# Predictions of a model fitted to DFT for real and hypothetical materials (not first-principles results)

With ML-r²SCAN+rVV10, quasi-harmonic to first order, we obtain for Cs₃Na₃Sb₂ (P-3m1) a mean linear thermal expansion at 300 K by r2SCAN of 34.0 10⁻⁶/K.

Calculations on Ca₃ZnGe₄Rh₄C₂ (Cmcm) with ML-r²SCAN yield a mean linear thermal expansion at 300 K of 10.9 ppm/K.